These calculated values have been blurred a little, so none is exact.

For the InAs/GaSb(001) interface, the conduction-band offset (InAs minus GaSb) expected from approximate hybrid DFT (HSE06) is about -0.78 eV.
In the approximate DFT (r2SCAN) description of Sc substituting for Al or Ga at the AlN/GaN(0001) interface (0.71×10¹⁴ cm⁻²), the shift in band alignment of AlN with respect to GaN is about 0.01 eV.
According to approximate PBE0, the complex binding energy (energy released on pairing) for Ca_Al (q = -1) + Cu_i (q = -1) -> (Ca_Al–Cu_i) (q = -2) for Ca on Al's site next to interstitial Cu in alpha-Al2O3 (R-3c) (remark: the host may rearrange around Ca_Al–Cu_i(-2); the host may rearrange around Cu_i(-1)) equals 0.3 eV.
For diffusion of Au-site Si via Au vacancies in gold (Fm-3m, cubic, fcc), we find the approximate DFT (r2SCAN) highest saddle-point energy for solute jumps to be about 0.33 eV.
The approximate hybrid DFT (HSE06) functional places the dopant segregation energy (interface minus Si bulk) for interstitial Br at the Si0.5Ge0.5/Si(111) interface (1.95×10¹⁴ cm⁻²) (remark: another sort of site lies lower; the alloy is an ordered stand-in) at about -0.3 eV.
We consider Cd on Ga's site next to a vacancy of Ga in wurtzite GaN (P63mc) (remark: Cd_Ga–v_Ga(0) can rearrange into a lower defect; the host may rearrange around Cd_Ga–v_Ga(0); Cd_Ga–v_Ga can rearrange into a lower defect), for which the approximate hybrid DFT (HSE06) (0/-2) level relative to the valence band maximum is about 2.4 eV.
In approximate r²SCAN (Ansatz, on a learned potential's structure, mesh ang: 32, spin orbit: True), the segregation energy normalized by the number of defects associated with a Σ9(114) grain boundary in W, second form, with Cl for its roomy atom is about -2.65 eV.
Our approximate r²SCAN (VASP, mesh ang: 32) estimate of the segregation energy normalized by the number of defects for a Σ27(115) grain boundary in Co with substitutional C at the tight site is about -0.70 eV.
The approximate r²SCAN+rVV10 with HSE06 band edges data give the valence-band offset (C minus KAs) for cubic carbon(111)/orthorhombic KAs(001) as about -1.57 eV.
The approximate hybrid DFT (HSE06) result for the energy barrier for migration within the (0 0 1) plane of Na interstitial migration in tin(II) oxide (P4/nmm, tetragonal, tetragonal, singly positive) is about 0.3 eV.
For the conduction-band offset (GaAs0.125Sb0.875 minus In0.4375Al0.5625As) for the InAlAs (43.75% In)/GaAsSb (87.5% Sb) interface, pseudomorphic on InP(001), the approximate HSE06 + SOC value is 0.03 eV.
Our approximate DFT (r2SCAN) estimate of the upper bound on the 3D migration barrier for Fe migration by the interstitial mechanism in MoS2 (P63/mmc, bulk 2H, charge 0, unpaired electrons: 2) (remark: By the program's test, r2SCAN's top is a crossing of two electronic states, and not a smooth saddle; In r2SCAN, at the highest saddle, 1.0 electrons are in levels that lie above the host's conduction edge or under 0.15 eV below it, so they may be the host's, and the defect may not hold this charge there) is 3.73 eV.
Modelling the Si0.75Ge0.25-on-Si(001) heterojunction (remark: the alloy is an ordered stand-in) with approximate DFT (r2SCAN), one finds that the valence-band offset (Si0.75Ge0.25 minus Si) is about 0.10 eV.
At the approximate hybrid DFT (HSE06) level, the (+2/+1) level's depth below the conduction band minimum for an O–vacancy defect pair (O_N–V_N) in h-boron nitride (P6_3/mmc, hexagonal) (remark: O_N–v_N(+1) has rearranged away from the named sites; O_N–v_N can rearrange into a lower defect) is 3.77 eV.
The electron SBH shift for B_Si at the a-Ti0.50Si0.50/Si contact (sample 13, plane 1, site 1, neighbours: 2 Ti, 3 Si), according to approximate r²SCAN (Ansatz, unrelaxed), is 0.20 eV.
For reference, the approximate dielectric-dependent hybrid + SOC conduction-band offset (β-In0.25Ga1.75O3 minus β-Al0.5In0.25Ga1.25O3) for the β-Al0.5In0.25Ga1.25O3/β-(In0.125Ga0.875)2O3 interface, pseudomorphic on β-Al0.5In0.25Ga1.25O3(−201) is -0.33 eV.
[approximate hybrid DFT (HSE06)] The energy barrier for migration within the (1 0 0) plane for Ni migration by the interstitial mechanism in ZrO2 (P21/c, monoclinic, charge +2) (remark: At the highest saddle the closed shell isn't the lowest electronic state; If the spin changes on the way, to 2 unpaired electrons, the barrier in r2SCAN could be as low as 3.06 eV; If the spin changes on the way, to 2 unpaired electrons, the barrier in HSE06 could be as low as 2.79 eV) is about 3.48 eV.
